formula, space group, system, functional, remark, result
Zr2In, Pnma, -, ML-r2SCAN, -, formation energy -0.30 eV per atom
CoFeTe4, P2/m, (001) surface, ML-r2SCAN+rVV10, -, work function 4.98 eV
In3As2P, Imm2, (010) surface, ML-r2SCAN+rVV10, -, ionization energy 5.20 eV
RuAsP (001), "P2/m, no. 10", -, ML-RPBE, -, adsorption energy of O by RPBE 0.54 eV
Y₁₅Co₂Sn₃Ru₄, "P6̄2m, no. 189", -, ML-r2SCAN, -, estimated band gap 0.00 eV
BaCrO4, I41/amd, "neutral Cr vacancy, Cr-rich", ML-r2SCAN, -, formation energy 11.30 eV
C₁₈H₈Te₆, "P2₁/c, no. 14", -, ML-r2SCAN+rVV10, -, electron effective mass 2.05 electron masses
AgCdF₃, "P4̄2m, no. 111", -, ML-r2SCAN, -, electron effective mass 0.42 electron masses
BaMg₂P₂, "P3̄m1, no. 164", nitrogen incorporated on the phosphorus sublattice (NP), ML-r2SCAN+rVV10 with HSE06 band edges, further charges may be stable, transition level above valence band (+1/0) 0.04 eV
La₃AlTe₆, "P3̄c1, no. 165", -, ML-r2SCAN, -, estimated band gap 1.29 eV
"trigonal SrMg₂Sb₂(0001)/trigonal MgI₂(0001) junction, fit 2", -, -, ML-r2SCAN+rVV10 with HSE06 band edges, -, valence offset (film less substrate) 3.21 eV
V₈Co₃NiIr₂₀, "C2/m, no. 12", "migration of the iridium vacancy, path: the easiest", ML-r2SCAN on a learned potential's paths, -, migration barrier 2.32 eV
Tl₂Sn₂TaO₅, "P4mm, no. 99", -, ML-r2SCAN, -, bulk modulus 44.8 GPa
film of V₃Sb on BeTe(110), -, -, ML-r2SCAN, -, interface energy 1.22 J/m²
β-Al₀.₂₅In₀.₅Ga₁.₂₅O₃/β-(Al₀.₁₂₅Ga₀.₈₇₅)₂O₃ heterojunction (substrate: β-Al₀.₂₅Ga₁.₇₅O₃(2̄01)), -, -, an ML model of a dielectric-dependent hybrid with spin–orbit coupling, this method failed a lab check, electron barrier from the first layer into the second 0.27 eV
Ba8Zn4CdNi3O20, C2, -, ML-HSE06, -, formation energy -1.84 eV per atom
AlGaAs (Al content 75%)/In₀.₁₂₅Al₀.₈₁₂₅Ga₀.₀₆₂₅P heterojunction (substrate: Ge(110)), -, -, ML-HSE06 with spin–orbit coupling, this method failed a lab check, electron barrier from the first layer into the second -0.27 eV
Al₄Bi₃As (102), "I4̄2m, no. 121", -, ML-r2SCAN, -, ionization energy 4.84 eV
Sc₅Ga₃ (210), "I4/mcm, no. 140", -, ML-r2SCAN, -, surface energy 1.45 J/m²
amorphous Al50Si27Li23 oxide, -, -, ML-r2SCAN, a learned potential made the glass, static dielectric constant 6.84
crystalline TiCaN₂ gate electrode on a-HfO₂, -, -, ML-r2SCAN, a learned potential made the glass, unrelaxed work of separation 2.54 J/m²
Ac₂NBr₃ (001), "Ibam, no. 72", -, ML-r2SCAN, -, surface energy 0.25 J/m²
SrPb₃S₄, "Pm, no. 6", -, ML-HSE06, -, electronic permittivity 9.0
amorphous Ga₉Ge₅₅S₃₆, -, -, ML-r2SCAN+rVV10, a learned potential made the glass, formation energy -0.14 eV/atom